Values estimated by a neural network for known or invented materials:

compound & symmetry & system & theory & remark & result \\
\hline
Ca$_{5}$VN$_{5}$ & Pbcm & - & ML-DFT-r2SCAN & - & static dielectric constant κ 16.3 \\
LaNi$_{4}$Tl & Cmmm & - & ML-DFT-r2SCAN & - & shear modulus 47.7 GPa \\
Ni$_{2}$Bi$_{5}$SeO & Pm & - & ML-r²SCAN+rVV10 & - & shear modulus 15.6 GPa \\
ordered OsGe$_{0.5}$Si$_{0.5}$ & P2$_{1}$ & Ge_Os–Os_Ge double antisite, charge: 0 & ML-DFT-r2SCAN & - & energy cost of swapping two nearby atoms 2.69 eV \\
TaSi2 on 4H-SiC(0001) & - & - & ML-r²SCAN with HSE06 band edges & this method failed a lab check & barrier height Φ$_{Bn}$ 1.53 eV \\
BiSb$_{3}$O$_{6}$ & Cmc2$_{1}$ & - & ML-r²SCANh & without LO-TO splitting & highest-frequency Γ mode without LO–TO splitting 718 cm⁻¹ \\
Rh (111) coating on YVO$_{4}$ (110) & - & - & ML-r²SCAN+rVV10 with HSE06 band edges & - & barrier height Φ$_{Bn}$ 0.65 eV \\
crystalline Nb$_{3}$ScN$_{4}$ on an a-HfO$_{2}$ substrate & - & - & ML-DFT-r2SCAN & a learned potential made the glass & rigid work of separation 2.00 J m-2 \\
ordered Hf$_{0.25}$Zr$_{0.75}$Pt & R3m & - & ML-DFT-r2SCAN & - & shear modulus 48.0 GPa \\
Os on amorphous ZrO2 with 7 O/nm² between them & - & - & ML-DFT-r2SCAN & a learned potential made the glass & rigid work of separation 1.95 J m-2 \\
P42/nmc HfO2(001) on Pm-3m YB6(111), fit 2 & - & - & ML-r²SCAN+rVV10 & this method failed a lab check & ideal work of separation (W$_{sep}$) 1.54 J m-2 \\
LaRhAl$_{6}$ & P4/mmm & - & ML-DFT-r2SCAN & - & plasma frequency 4.65 eV \\